Estimated by a model fitted to DFT

[ML-predicted r²SCAN+rVV10] SiO₂ (001) (P4₁2₁2)/GeSe (001) (Pnma) interface: work of separation W_sep = 1 J m⁻²